formula & space group & method & predicted electronic band gap [eV] \\
\hline
USc$_{4}$O$_{8}$ & C2/c & ML-DFT-HSE06 & 2.49 \\
Zn$_{2}$GaMoO$_{5}$ & P3m1 & ML-DFT-HSE06 & 1.40 \\